Estimated by a model fitted to DFT

formula; method; remark; work of separation [J/m²]
Na2Se(110) [Fm-3m] on top of CaSnO3(001) [Pnma]; ML-estimated r²SCAN+rVV10; -; 0.89
Pd13Te3(111) [Fd-3m] on top of Sb2Te3(0001) [R-3m]; ML-estimated r²SCAN+rVV10; this method failed a lab check: work of separation; 1.6
Y2BiO2(001) [I4/mmm] on top of Cu2CdSnS4(001) [I-42m]; ML-estimated r²SCAN+rVV10; this method failed a lab check: work of separation; 2.48
V3S(110) [I-42m] on top of NbRu(101) [P4/mmm]; ML-estimated r²SCAN+rVV10; -; 3.88
PdHg(101) [P4/mmm] on top of Sc5Ge3(0001) [P6_3/mcm]; ML-estimated r²SCAN+rVV10; -; 2.57
Pd3Sn(100) [Pm-3m] on top of MoSe2(0001) [P6_3/mmc]; ML-estimated r²SCAN+rVV10; this method failed a lab check: work of separation; 1.44
ThSe(100) [Fm-3m] on top of BaSe(100) [Fm-3m]; ML-estimated r²SCAN+rVV10; this method failed a lab check: work of separation; 0.38
Cmcm ZrSi2(001) on Fm-3m Co2MnGe(100); ML-estimated r²SCAN+rVV10; -; 4.18
RuAs2(010) [Pnnm] on top of 6H SiC(0001)A; ML-estimated r²SCAN+rVV10; -; 3.02
Ni2Si(100) covered by Cu(111); ML-estimated r²SCAN+rVV10; this method has passed no lab check, and failed one on pairs that react; 3.12
RbErS2(0001) [R-3m] on top of MoTe2(0001) [P6_3/mmc]; ML-estimated r²SCAN+rVV10; -; 0.23
W(110) [Im-3m] on top of Ni2B(110) [I4/mcm]; ML-estimated r²SCAN+rVV10; -; 5.2
TmMg(100) [Pm-3m] on top of HfSi2(010) [Cmcm]; ML-estimated r²SCAN+rVV10; -; 4.04
HfSi(210) [Pnma] on top of TaP(001) [I4_1md]; ML-estimated r²SCAN+rVV10; -; 3.94
MoO3(100) [Pnma] on top of AgI(110) [F-43m]; ML-estimated r²SCAN+rVV10; -; 0.18
F-43m CdSe(110) on Fm-3m Rb2O(111); ML-estimated r²SCAN+rVV10; -; 0.34
I4/m Ti5Se4(110) on Pnma Cr3C(010); ML-estimated r²SCAN+rVV10; -; 2.88
PtCoO2(01-12) [R-3m] on top of RbLuSe2(0001) [R-3m]; ML-estimated r²SCAN+rVV10; this method failed a lab check: work of separation; 0.47
WB(112) covered by Sb(0001); ML-estimated r²SCAN+rVV10; this method has passed no lab check, and failed one on pairs that react; 1.22
ScSb(100) [Fm-3m] on top of HfMo2(110) [Fd-3m]; ML-estimated r²SCAN+rVV10; -; 2.51
Nb3Pt(110) [Pm-3n] on top of Cu(111) [Fm-3m]; ML-estimated r²SCAN+rVV10; -; 3.7
Au(110) [Fm-3m] on top of BaS3(100) [P-42_1m]; ML-estimated r²SCAN+rVV10; this method failed a lab check: work of separation; 0.93
P63/mmc Zr(10-10) on I4/mmm In(110); ML-estimated r²SCAN+rVV10; -; 2.52
Fm-3m Co2MnGe(100) on Fm-3m ZrN(100); ML-estimated r²SCAN+rVV10; -; 3.12
Im-3m Cs(100) on P-4m2 InGaSb2(112) [zincblende (110)]; ML-estimated r²SCAN+rVV10; this method failed a lab check: work of separation; 0.88
Ru4Si3(001) [Pnma] on top of Zn2PN3(100) [Cmc2_1]; ML-estimated r²SCAN+rVV10; this method failed a lab check: work of separation; 1.79
Cu2SnTe3(101) [Imm2] on top of CaMg2N2(0001) [P-3m1]; ML-estimated r²SCAN+rVV10; this method failed a lab check: work of separation; 0.67
Fm-3m Co2MnAl(100) on Pnnm OsSb2(010); ML-estimated r²SCAN+rVV10; this method failed a lab check: work of separation; 2.63
Rb2TeCl6(110) [Fm-3m] on top of Ge(110) [Fd-3m]; ML-estimated r²SCAN+rVV10; -; 0.58
Hf(10-11) [P6_3/mmc] on top of YPO4(110) [I4_1/amd]; ML-estimated r²SCAN+rVV10; this method failed a lab check: work of separation; 1.6
P-3m1 Ni2In3(10-10) on Cmmm Ta5B6(010); ML-estimated r²SCAN+rVV10; -; 4.02
NiAl(111) [Pm-3m] on top of VNi3(101) [I4/mmm]; ML-estimated r²SCAN+rVV10; -; 4.66